These notes report only estimates from a machine-learned model of what the named methods would give, not calculations or measurements. Some random noise has been added.

Next is In at a site normally held by Si as a nearest neighbour of the B_Si substitutional defect in zircon, ZrSiO4 (remark: all defects neutral), where ML-HSE06 puts the pairwise binding energy at 0.70 eV.
For P at a site normally held by W and P occupying one Se site in adjacent positions in the monolayer WSe2 lattice (remark: all defects neutral), we find the ML-HSE06 pair binding energy to be 1.2 eV.
For the nearest-neighbour configuration of Y at a site normally held by In and Sb at a site normally held by O in crystalline InGaZnO4, with Ga and Zn ordered in rows, we find the ML-HSE06 neutral-pair binding energy to be -0.02 eV.
[ML-HSE06] The association energy (energy released on pairing, with all species neutral) for the nearest-neighbour configuration of the Co interstitial and Hf at a site normally held by Ga in crystalline InGaZnO4, with Ga and Zn ordered in rows is 0.0 eV.
